Surrogate-model predictions

ML-HSE06 run on Li4TbNd3Mn4O16 (space group P21) (remark: 4f levels left out) finished: estimated energy gap = 2.83 eV
ML-r²SCANh run on Sr16Mo7O28(SeO4) (space group I222) finished: E_form = -2.75 eV atom⁻¹
ML-r²SCAN with HSE06 band edges run on LiAuF₄ (lithium tetrafluoroaurate) (space group No. 15), O substituting for F, at the defect's most favorable μ limit (remark: further charges may be stable) finished: formation energy (E_F = E_g/2) = 2.19 eV
ML-r²SCAN+U run on Na₃CrF₇ (space group No. 8) finished: bulk modulus = 39.7 GPa
ML-r2SCAN run on RhCo₆Al₅ (space group No. 65) (remark: without LO-TO splitting) finished: highest Γ-point phonon frequency = 411 cm^-1
ML-r²SCAN+rVV10 run on Mg3BeS4 (space group P-43m) finished: average LTC at 300 K excluding isotope scattering, from r2SCAN Boltzmann transport calculations = 23.0 W/m·K
ML-r2SCAN run on crystalline WAlN₂ on top of HfSiO₄, with 2 O/nm² at the interface (remark: a learned potential made the glass; this method failed a lab check) finished: effective workfunction Φ_eff = 4.51 eV
ML-r2SCAN run on Ni₉Al₂Si (space group No. 123) finished: ω_p = 3.14 eV
ML-r2SCAN run on LaGa3N (space group I4/mmm), (001) surface finished: work function = 3.25 eV
ML-HSE06+SOC run on Al0.0625Ga0.9375As/AlAs0.8125P0.1875 on AlAs0.75P0.25(110) (remark: this method failed a lab check) finished: conduction band offset of AlAs₀.₈₁₂₅P₀.₁₈₇₅ with respect to Al₀.₀₆₂₅Ga₀.₉₃₇₅As = -0.13 eV
ML-r2SCAN run on Sc₃CN(011̄2) surface (space group No. 156) finished: E_surf = 1.33 J/m²
ML-r2SCAN run on FrRb2As (space group Fm-3m), (100) surface finished: E_vac − E_VBM = 1.46 eV
an ML model of a dielectric-dependent hybrid+SOC run on β-Al₁.₅Ga₀.₅O₃/β-AlIn₀.₂₅Ga₀.₇₅O₃ grown on β-Al₀.₂₅Ga₁.₇₅O₃(2̄01) (remark: this method failed a lab check) finished: conduction band offset of β-AlIn₀.₂₅Ga₀.₇₅O₃ with respect to β-Al₁.₅Ga₀.₅O₃ = -0.60 eV
ML-HSE06+SOC run on Zn₀.₂₅Mg₀.₇₅Se/Zn₀.₂₅Cd₀.₄₃₇₅Mg₀.₃₁₂₅Se grown on ZnTe(001) (remark: this method failed a lab check) finished: valence band offset of Zn₀.₂₅Mg₀.₇₅Se with respect to Zn₀.₂₅Cd₀.₄₃₇₅Mg₀.₃₁₂₅Se = -0.30 eV
ML-HSE06+SOC run on In₀.₇₅Ga₀.₂₅P/In₀.₈₁₂₅Al₀.₁₈₇₅P grown on GaAs(001) (remark: this method failed a lab check) finished: conduction band offset of In₀.₈₁₂₅Al₀.₁₈₇₅P with respect to In₀.₇₅Ga₀.₂₅P = 0.18 eV
ML-r²SCAN+rVV10 with HSE06 band edges run on Pm-3m ScPt(110) on I-42d MgSiAs2(001) (remark: this method failed a lab check) finished: electron Schottky barrier = 0.82 eV